Surrogate-model predictions

Q: What does estimated HSE06 give for the oxygen vacancy next to a gallium atom at an interstitial site in β-Ga2O3 (remark: shallow levels aren't counted)?
A: The transition level above valence band (+5/+3) is 1.47 eV.

Task: estimate the ML-estimated HSE06 result for Ta on Hf's site next to interstitial C in monoclinic HfO2 (remark: shallow levels aren't counted).
Answer: position of the -2/-3 level above the VBM 5.41 eV